Estimates, from a fitted model

For each compound: ML-estimated elastic modulus [GPa]; ML-estimated ΔH_f [eV/atom]; ML-estimated volume per atom [Å³]; ML-estimated highest Γ-point phonon frequency [cm^-1]; ML-estimated Debye temperature [K]
yttrium(III) selenide [Fddd, no. 70] is 67, -2.15, 28.1, 222, 249
Ni6B5 is 278, -0.29, 8.25, 719, 586
Ce0.92Pd4Sb2.8Si9.2 is 130, -0.39, 18.63, 443, 337
In0.1Si0.9 [P6_3/mmc, no. 194] is 120, 0.02, 19.57, 489, 449
Fe4Al12Cd5Gd5Si6 is 141, -0.41, 17.77, 421, 357
PtMn2 is 191, -0.39, 14.53, 246, 332
Yb0.4Ho0.6Ru1.05Ge0.96 is 143, -0.74, 18.13, 283, 264
SnAg5 is 76, -0.02, 17.86, 151, 201
Tl2BaSi2 [Pnma, no. 62] is 56, -0.21, 27.4, 312, 189
HfCeWC3 is 294, -0.60, 13.41, 801, 395
Cu10RuAl2 is 156, -0.09, 12.36, 327, 337
Ti3CrB0.02C0.98N is 338, -1.06, 11.58, 697, 665
La2S2O9 [C2, no. 5] is 94, -2.72, 13.18, 1202, 403
CaCo3Zr4O12 [Im-3] is 220, -2.96, 11.46, 742, 572
SrH6C6O4 is 28.6, -0.74, 10.16, 3283, 319
Pr0.03La0.97B5.86 is 293, -0.55, 10.30, 1176, 731
RuNbMn is 224, -0.21, 14.84, 297, 365
Zr0.9W0.1C is 412, -0.97, 12.79, 617, 670
Ga0.09Al0.91 is 86, -0.05, 16.92, 325, 412
Ag2Te0.97O0.03 is 38.7, -0.12, 22.5, 189, 151
Ba0.92Ni4Sb8.88Sn3.12 [Im-3, no. 204] is 110, -0.32, 23.4, 210, 262
Fe0.95Ni0.05 is 191, 0.02, 11.81, 314, 448
Fe4Co12Mg5Dy5Si6 is 169, -0.42, 14.97, 394, 381
NiNa2C2 is 55, 0.05, 16.71, 1745, 342